Estimates, from a fitted model

Columns: ML-estimated melting point [K]; ML-estimated volume per atom [Å³]; ML-estimated highest Raman-active frequency [cm⁻¹]; ML-estimated room-temperature thermal conductivity [W/(m K)]; ML-estimated characteristic Debye temperature [K]
Bi4Ca2O11Y2 = 1535 15.8 652 1.38 290
CdLi2SnTe4 = 919 32 329 1.86 170
Cr4AgPdS8 = 1408 17.9 407 1.87 300
AsCd3 = 719 23 162 4.33 170
Cs0.7Rb1.3 = 330 98 130 25.1 49
I5Te2Tl = 549 40 166 0.471 110
CsI3Yb = 984 45 130 0.53 120
AlYb = 1253 24 231 20.7 250
Cu6Fe3O15Sm2Sn3 = 1483 13.1 681 2.51 340
Mn3O = 1628 11.9 436 7.9 430
BaPd = 1215 30 139 1.37 160
Cl7ISi = 326 30 603 0.87 150
AuCl4Hg = 505 26 386 0.72 110
I6Na2Te = 689 39 182 0.491 120
TeP (Fm-3m) = 712 24 226 19.5 210
Cs2F6Se = 691 20 559 0.69 150